Estimates, from a fitted model

ML-estimated maximum zone-centre phonon frequency [cm^-1]
Cs₄Ge₂SSe₃ = 320
Nd₄O₁₉Re₆ = 740
Sc3Ga2Ag3Se3O15 = 856
Br₃F₁₅LaNa₃ = 584
F₁₁Mo₃N₂ = 1038
CaO₆Pb₂Re = 792
CaIr₀.₃₂Rh₀.₆₈O₃ = 680
NaYTe2 (R-3m) = 171
OZr₂ = 432
Cl₆O₄SiSr₅ = 753
Dy₂MnNiO₆ = 646
NiS₁.₉Te₀.₁ = 437
As₁₂Ca₅Nb₁₉ = 299
GeNNaO = 885
Ba₂GeO₄ = 765
TeO = 530